- rhombohedral CaCdTe₂ in R-3m, rhombohedral: ML-r2SCAN+rVV10 mh* 0.56 m0
- tetragonal Ce₂NBr₃ in I4₁/a, tetragonal, vacancy on the N sublattice: ML-DD-RSH-CAM (remark: further charges may be stable) charge-state transition level (+1/0) referenced to the VBM 2.99 eV
- monoclinic Cu₅Ga₅O₁₀N₂ in P2/m, monoclinic: ML-HSE E_form -1.13 eV/atom
- monoclinic CaP₂ in P2₁/m, monoclinic, neutral vacancy on the P sublattice, in the phosphorus-rich limit: ML-r2SCAN+rVV10 E_form 1.04 eV
- triclinic La₄Ti₅Te₃O₂₄ in P1, triclinic: ML-r2SCANh (remark: without LO-TO splitting) highest phonon wavenumber at q = 0 (without LO–TO splitting) 824 cm⁻¹
- Ti₂AlN(10-10) [P6₃/mmc] on top of Sr₂TiO₄(001) [I4/mmm]: ML-r2SCAN+rVV10 with HSE06 band edges (remark: this method failed a lab check) n-type Schottky barrier -0.01 eV
- Mg2Ni2In in P63/mmc: ML-r²SCAN B0 86 GPa
- Sr₀.₅Ca₀.₅Zr₀.₇₅Ti₀.₂₅O₃/NaSbO₃, (001) orientation, at the in-plane lattice constant of SrTiO₃: an ML model of a dielectric-dependent hybrid with spin–orbit coupling (remark: this method failed a lab check) conduction band step from Sr₀.₅Ca₀.₅Zr₀.₇₅Ti₀.₂₅O₃ to NaSbO₃ -2.24 eV
- cubic Y₅Al₃Se₁₂(1 0 0) in Ia-3d, cubic: ML-r²SCAN γ_surf 0.59 J m⁻²
- CaSb8 in P-1: ML-r²SCAN E_form -0.17 eV/atom
- amorphous Tm0.5Zn0.5O0.91N0.23 on InAs: ML-r2SCAN with hybrid band edges (remark: a learned potential made the glass; this method failed a lab check; 4f levels left out) conduction band step from InAs to Tm₀.₅Zn₀.₅O₀.₉₁N₀.₂₃ 1.98 eV
- amorphous Ga58In22Ge11Sn9 oxide: ML-r²SCAN (remark: a learned potential made the glass) ε(0) 12.5
- rhombohedral Hf₂Zr₂C₃ in R3m, rhombohedral: ML-r²SCAN plasma energy ħω_p 3.08 eV
- Y6WO12 in R-3: ML-r²SCAN E_form -3.65 eV/atom
- orthorhombic NiPdO(BO₃) in Pnma, orthorhombic: ML-r2SCAN+U mh* 2.14 m0
- cubic Mg₂IrO₄ in Fd-3m, cubic: ML-HSE estimated energy gap 1.46 eV
- rhombohedral MgCd₄S₅ in R3m, rhombohedral: ML-G0W0 with spin-orbit coupling estimated energy gap 2.73 eV
- tetragonal K₃CoCl₅(1 0 0) in I4/mcm, tetragonal, from the bulk band edges: ML-HSE ionisation energy 6.75 eV
- Nb3Au in Pm-3n, (100) surface: ML-GGA-PBEsol vacuum work function 4.19 eV
- tetragonal CdSrNi₄V₄O₁₆ in I-42d, tetragonal: ML-HSE estimated energy gap 4.20 eV
- Li7PuFe2Ge2O14 in P-1: ML-r2SCAN+U E_form -2.11 eV/atom
- Fm-3m PbF2(111) on Pm-3m SrZrO3(100): ML-r2SCAN+rVV10 with HSE06 band edges valence band step from SrZrO₃ to PbF₂ -0.85 eV
- PtSnSe in P213: ML-r2SCAN+rVV10 E_form -0.63 eV/atom
- TiSe₂(0001) [P-3m1]/BaZrO₃(100) [Pm-3m] interface, lattice match 4: ML-r2SCAN+rVV10 (remark: this method failed a lab check) interfacial work of separation 0.48 J m⁻²
- trigonal V₂Os₆C(0001) in P-3m1, trigonal: ML-RPBE vacuum work function 5.18 eV
- cubic PtGa₂(1 1 1) in Fm-3m, cubic: an ML model of the study of adsorption in HSE06 (starting from r2SCAN's structures) H₂O adsorption energy (HSE06) -0.45 eV
- cubic LiSbSe₂ in Fd-3m, cubic: ML-r²SCAN (remark: without LO-TO splitting) highest phonon wavenumber at q = 0 (without LO–TO splitting) 233 cm⁻¹
- tetragonal Mg₂NbPd₉ in P4/mmm, tetragonal: ML-r²SCAN B0 162 GPa
- amorphous As17Te42Se41: ML-HSE (remark: a learned potential made the glass) estimated Eg (without band tails) 1.53 eV
- Sc2BiAu9O18 in P21/c, neutral O vacancy, O-rich: ML-r²SCAN E_form 1.54 eV
- LiTa4Os5 in C2/m: ML-r²SCAN plasma energy ħω_p 3.28 eV
- a-Si-La-O-N (cation ratio Si:La = 82:18, N/(N+O) = 0.71): ML-r2SCAN+rVV10 (remark: a learned potential made the glass) Young's modulus (Y) 158 GPa